At the ML-r2SCAN level, LaZn6Ti4Ru4O24 (Pmm2, no. 25) shows a B0 of 201 GPa.